{"formula": "GaSe8Zr4", "sg": "F-43m", "case": "(110) face", "xc": "ML-r²SCAN", "E_vac − E_F [eV]": 4.6}